{"compound": "amorphous Al18.8Zn13.7In10.3O57.3", "method": "ML-r²SCAN", "remark": "a learned potential made the glass", "static dielectric constant": 11.4}
{"compound": "amorphous Sn23.3In12O64.7", "method": "ML-r²SCAN", "remark": "a learned potential made the glass", "static dielectric constant": 15.2}
{"compound": "amorphous Sr78Ba22 oxynitride with 8% N", "method": "ML-r²SCAN", "remark": "a learned potential made the glass", "static dielectric constant": 15.6}
{"compound": "amorphous Sn40In35Al16Mo9 oxide", "method": "ML-r²SCAN", "remark": "a learned potential made the glass", "static dielectric constant": 14.7}